# Surrogate-model predictions for real and hypothetical materials (not first-principles results)

formula & functional & remark & zero-frequency dielectric constant \\
\hline
amorphous Ta$_{65}$Bi$_{24}$Zr$_{11}$ & ML-r2SCAN & a learned potential made the glass & 20.1 \\
amorphous HfO$_2$-ZrO$_2$-Al$_2$O$_3$ (molar ratio 70.5:24.2:5.3) & ML-r2SCAN & a learned potential made the glass & 19.4 \\
amorphous Ta31Sb15Se54 & ML-r2SCAN & a learned potential made the glass & 19.9 \\
amorphous ZnO-In$_2$O$_3$-Ga$_2$O$_3$ (15.6 mol% In$_2$O$_3$ and 14.3 mol% Ga$_2$O$_3$, balance ZnO) & ML-r2SCAN & a learned potential made the glass & 13.4 \\